Crystal & Space group & Method & Interband ε2 (1.5 eV) \\
\hline
ErIr2Si2 & I4/mmm & ML-r²SCAN & 18 \\